Estimated by a model fitted to DFT

estimated r²SCAN+rVV10 predicts that trigonal MgBr2 (0001) covered by C15 MgCu2 (110) (remark: this method failed a lab check: work of separation) has a work of separation of 0.38 J/m².
estimated r²SCAN+rVV10 gives hexagonal BeO (0001)A covered by paraelectric BaAl2O4 (0001) a work of separation of 2.68 J/m².
estimated r²SCAN+rVV10 predicts that P63/mmc Tm(10-10) on P4/nmm BaHI(001) (remark: this method failed a lab check: work of separation) has a work of separation of 0.61 J/m².
estimated r²SCAN+rVV10 gives Im-3m V(110) on P63/mcm Hf5Al3N(10-11) a work of separation of 3.89 J/m².
estimated r²SCAN+rVV10 predicts that tetragonal CaO2 (001) covered by α2-Ti3Al (0001) (remark: this method failed a lab check: work of separation) has a work of separation of 8.88 J/m².
estimated r²SCAN+rVV10 predicts that cubic Laves phase ZrW2 (111) covered by orthorhombic Fe3C (110) has a work of separation of 5.52 J/m².
estimated r²SCAN+rVV10 predicts that I4/mmm Hf3Te2(001) on Pnma Ni2Ge(100) has a work of separation of 1.08 J/m².
estimated r²SCAN+rVV10 predicts that hexagonal Nb4AlC3 (0001) covered by cubic CoSi (100) has a work of separation of 4.39 J/m².